In2SnO5 (space group Cmcm, No. 63), Sb_Sn defect by ML-r2SCAN with HSE06 band edges (remark: further charges may be stable) -> transition level above valence band (+1/0) 2.89 eV